Estimated by a model fitted to DFT

| formula | method | work of separation W$_{sep}$ [J/m^2] |
|---|---|---|
| ZnO2H2(001) (P212121)/BaNiO3(11-20) (P63/mmc) | surrogate r²SCAN+rVV10 | 1.1 |
| orthorhombic perovskite BaTiO$_{3}$(100)/Li$_{2}$CeP$_{2}$(10-11) interface | surrogate r²SCAN+rVV10 | 1.24 |